Formula	Symmetry	Theory	Localised surface plasmon Q factor (−ε_1/ε_2) for 633 nm light
tetragonal Sc2RuAs	P4/mmm, no. 123	ML-r²SCAN	0.08
ZnTiH	C2/m	ML-r²SCAN	0.03
orthorhombic Ca2Cu5Ni5	Pmmm, no. 47	ML-r²SCAN	0.37
tetragonal HfNi2Zn3	P4/mmm, no. 123	ML-r²SCAN	0.56
Ca2Rh2Ge	C2/c	ML-r²SCAN	0.04
tetragonal Nb4Ru5Zn	P4/mmm, no. 123	ML-r²SCAN	0.00
Ho8Hf4Mn9Ru3	P-6m2	ML-r²SCAN	0.07
orthorhombic Zn2Ag4Sb2Pd3	Immm, no. 71	ML-r²SCAN	0.53
orthorhombic Sr2PdZn5	Cmcm, no. 63	ML-r²SCAN	0.95
cubic AgCa3	Pm-3m, no. 221	ML-r²SCAN	2.17
rhombohedral Ti4Ni3Zn	R-3m, no. 166	ML-r²SCAN	0.00
tetragonal La2Sc2O	P4/mmm, no. 123	ML-r²SCAN	0.36
Mg3Co2Zn	Fd-3m	ML-r²SCAN	0.33
tetragonal Y2HfRh5B2	P4/mbm, no. 127	ML-r²SCAN	0.02
Sc3Pd3Ga2	Cmcm	ML-r²SCAN	0.40
Fe4Ru5	I4/mmm	ML-r²SCAN	0.30
Ca5Mg18Si12Bi5	Ibca	ML-r²SCAN	0.00
tetragonal Ca2Ni4SiGe3	P-4m2, no. 115	ML-r²SCAN	0.69
Y2NiRh2Si3	Amm2	ML-r²SCAN	0.17
orthorhombic Be5In3	Pmmm, no. 47	ML-r²SCAN	0.59
tetragonal ZnCr3Pd6Au2	P4/mmm, no. 123	ML-r²SCAN	0.33
hexagonal Au2InGa2	P6_3/mmc, no. 194	ML-r²SCAN	0.40
trigonal Re2Te9Pd3Pt3W4	P3m1, no. 156	ML-r²SCAN	0.01
orthorhombic Mg3Zn4InSnAu3	Cmmm, no. 65	ML-r²SCAN	1.07